{"compound": "film of tetragonal AgIn5Se8(001) on monoclinic MgV2O6(001)", "method": "ML-r2SCAN+rVV10 with HSE06 band edges", "valence offset (film less substrate) [eV]": 1.94}
{"compound": "BaMgRu2Ge2", "space_group": "P4mm", "method": "ML-r²SCAN", "shear modulus [GPa]": 32.0}
{"compound": "Ag2Y2SrSe3S4", "space_group": "Cm", "system": "temperature: 300", "method": "ML-r2SCAN+rVV10", "mean lattice thermal conductivity with one isotope of each element at 300 K by the Boltzmann equation in r2SCAN [W/(m K)]": 1.20}
{"compound": "β-Al0.75In0.25GaO3/β-AlGaO3 heterojunction, coherently strained to (010)-oriented β-Al0.25Ga1.75O3", "method": "an ML model of a dielectric-dependent hybrid + SOC", "remark": "this method failed a lab check", "hole barrier from the first layer into the second [eV]": 0.03}
{"compound": "Cd5Au6La3", "space_group": "Immm", "system": "(0 1 0) facet", "method": "ML-r²SCAN", "work function [eV]": 3.73}
{"compound": "CaVNiP2", "space_group": "I-4m2", "method": "ML-r2SCAN+rVV10", "bulk modulus [GPa]": 85}
{"compound": "Mg2MoB4", "space_group": "Immm", "method": "ML-PBEsol", "resistivity at 300 K [μΩ cm]": 10.3}
{"compound": "InY2Ge", "space_group": "Amm2", "system": "(1 1 1) facet", "method": "ML-r²SCAN", "adsorption energy of CO by r2SCAN [eV]": -1.37}